# Predictions of a model fitted to DFT for real and hypothetical materials

[ML-r²SCAN+rVV10 with HSE06 band edges] F1 O3 P1 Sn1 in P21/c, gallium incorporated on the tin sublattice (GaSn), at the chemical potential limit most favorable to the defect (remark: further charges may be stable): defect formation enthalpy with the Fermi energy at midgap = 1.5 eV
[ML-r²SCAN+rVV10] Pm-3m KMgF3(110) on Pnma Sb2S3(100) (remark: this method failed a lab check): interface separation energy = 0.3 J/m^2
[ML-r2SCAN] Zr6H7Ni3 in Cm: ΔHf = -0.5 eV per atom
[ML-r2SCAN] film of crystalline Mo3Ta on Al2O3 (remark: a learned potential made the glass): ideal work of separation with unrelaxed surfaces = 2.4 J/m^2
[ML-r2SCAN] Ba1 Bi1 Co2 Ge1 in P21/m: modulus of rigidity = 27 GPa
[ML-r2SCAN] Si2 Zr3(10-12) surface in P63/mmc: work function Φ = 3.7 eV
[ML-r2SCAN] Ga5 Hf6 Pd2 Y1 Zn10 in R3m: incompressibility = 121 GPa
[ML-PBEsol] Gd1 In3(221) surface in Pm-3m: work function Φ = 3.8 eV
[ML-r2SCAN] C2H7GdO8S(2-10) surface in P-1: ionization potential = 7.2 eV
[ML-r²SCAN with hybrid band edges] Y0.9Zn0.1O1.45/GaN (remark: a learned potential made the glass; this method failed a lab check): conduction-band edge of Y0.9Zn0.1O1.45 above that of GaN = 1.2 eV
[ML-r²SCAN+rVV10] Ni2Si (100) on a Th (111) substrate (remark: this method failed a lab check): interface separation energy = 3.9 J/m^2
[ML-r2SCAN] Mn2 Si3 Zr3 in F-43m: plasma frequency = 1.5 eV
[ML-r²SCAN+rVV10] a-S26Si14Ta60 (remark: a learned potential made the glass): volumetric mass density = 12.2 g/cm^3
[ML-r2SCAN] Y36W5MoO72 in P-1: effective mass of a hole (m*h) = 9 m0
[ML-r2SCAN] NaBaMgAlS4 in Pc: r2SCAN high-frequency relative permittivity = 4.0
[ML-r²SCAN+rVV10] bilayer LuSeBr (remark: this method failed a lab check): separation work = 0.22 J/m^2
[ML-r2SCAN] Ge4 La3 Mg7(010) surface in C2/m: work function Φ = 3.3 eV
[ML-r²SCAN with HSE06 band edges] YC2/AlGaN2 (0001) Schottky junction (remark: this method failed a lab check): ΦBn = 0.9 eV
[ML-r2SCAN] Cs3Au in Cmcm, (011) surface: work function Φ = 1.8 eV
[ML-HSE06 + spin-orbit coupling] interface of In0.125Ga0.875As with In0.1875Al0.125Ga0.6875As0.8125P0.1875, pseudomorphic on Ge(110) (remark: this method failed a lab check): conduction-band edge of In0.1875Al0.125Ga0.6875As0.8125P0.1875 above that of In0.125Ga0.875As = 0.2 eV
[ML-r2SCAN] Ca1 Sc8 Si9 in Cmcm: ΔHf = -0.8 eV per atom
[ML-r2SCAN] As1 Ca2 P3 Sn2(20-1) surface in C2, from the bulk band edges: ionization potential = 4.4 eV
[ML-r²SCAN+rVV10 with HSE06 band edges] Fm-3m Co2FeAl(110) on Fd-3m Ca2Ta2O7(110) (remark: this method failed a lab check): ΦBn = 1.6 eV
[ML-r2SCAN] In2 Sb4 Zr3(10-12) surface in P-3m1: work function Φ = 4.2 eV